Estimates, from a fitted model

For each compound: ML-estimated enthalpy of formation [eV/atom]; ML-estimated volume per atom [Å³]
PrPaS4: -2.03 22.5
PuMnO4: -2.80 11.70